# Learned estimates of DFT results for possibly hypothetical materials (not first-principles results)

crystal	space group	functional	result
CaAgScS₃	C2/c, monoclinic	ML-r2SCAN and r2SCAN+rVV10	ion-clamped dielectric constant 7.04
HgAl₂S₄	P-42c, tetragonal	ML-HSE06	ion-clamped dielectric constant 5.11
Li₇AgBi₈O₁₆	P-1, triclinic	ML-r2SCAN	ion-clamped dielectric constant 4.97
beta-copper pyroarsenate	-	ML-HSE06	ion-clamped dielectric constant 3.47
Mg₂V₂In₃CoF₁₈	R-3m, rhombohedral	ML-HSE06	ion-clamped dielectric constant 2.51
FeGa35N36	P3m1	ML-r2SCAN	r2SCAN electronic dielectric constant 5.84
RbNa₂Be₆(AlO₃)₅	C2, monoclinic	ML-r2SCAN	r2SCAN electronic dielectric constant 2.56
Zn₅In₂Te₈	P2, monoclinic	ML-HSE06	ion-clamped dielectric constant 7.89
Cu₄MgO₃	P-42c, tetragonal	ML-r2SCAN	ion-clamped dielectric constant 6.82
Cs8Sb2S	Immm	ML-r2SCAN and r2SCAN+rVV10	ion-clamped dielectric constant 5.62
ThAgPO	P4/nmm, tetragonal	ML-HSE06	ion-clamped dielectric constant 11.6
Mn₃Nb₃Fe₁₇O₃₀	Pm, monoclinic	ML-PBEsol+U	ion-clamped dielectric constant 6.50
La₃UGa₅O₁₅	C2, monoclinic	ML-HSE06, on the structure from r2SCANh	optical dielectric constant ε_∞ calculated with HSE06 3.65
ordered W₀.₅Mo₀.₅S₄	P-1, triclinic	ML-r2SCAN	ion-clamped dielectric constant 7.05
Sr₂Zn₃(NbO₄)₂(TeO₃)₂	P2₁/c, monoclinic	ML-r2SCANh	ion-clamped dielectric constant 3.86
HfTa2Co2CuInSn2	P3m1	ML-r2SCAN	r2SCAN electronic dielectric constant 21.7
MgHfTa₂O₈	Cmmm, orthorhombic	ML-r2SCAN	r2SCAN electronic dielectric constant 4.54
Ag₂InF₅	Cmcm, orthorhombic	ML-HSE06	ion-clamped dielectric constant 2.39
MgBi3PPt3O14	Pc	ML-r2SCAN	ion-clamped dielectric constant 7.31
BaCaMgSb2	Cmc21	ML-r2SCAN and r2SCAN+rVV10	ion-clamped dielectric constant 9.2
Mg2AlGe2P5	I-4	ML-HSE06, on the structure from r2SCAN+rVV10	optical dielectric constant ε_∞ calculated with HSE06 7.94
Sb₂SiSe₅	P2₁/c, monoclinic	ML-HSE06	ion-clamped dielectric constant 8.2
Al₃BN₄	Pmn2₁, orthorhombic	ML-r2SCAN	r2SCAN electronic dielectric constant 4.34
Ca₄Tb₄PdO₁₂	Amm2, orthorhombic	ML-r2SCAN	r2SCAN electronic dielectric constant 4.32
Mg2HgCdSe4	I-4	ML-r2SCAN	r2SCAN electronic dielectric constant 5.79
ZnLa₂TiO₆	R-3, rhombohedral	ML-r2SCAN+U and HSE06	ion-clamped dielectric constant 4.82
Cs2Sr(SeO3)2	R-3m	ML-r2SCAN	ion-clamped dielectric constant 2.86
SrLi₃Lu₂Bi₃O₁₀	Fdd2, orthorhombic	ML-r2SCAN	r2SCAN electronic dielectric constant 5.12
Sr23CdSb8(BO3)8	P3	ML-r2SCAN	r2SCAN electronic dielectric constant 4.73
BAsO₃	P2₁/c, monoclinic	ML-r2SCAN and r2SCAN+rVV10	ion-clamped dielectric constant 3.07
CoGaSe₃	Ama2, orthorhombic	ML-r2SCAN and r2SCAN+rVV10	ion-clamped dielectric constant 10.5
TmLuO3	Pnma	ML-r2SCAN	r2SCAN electronic dielectric constant 4.11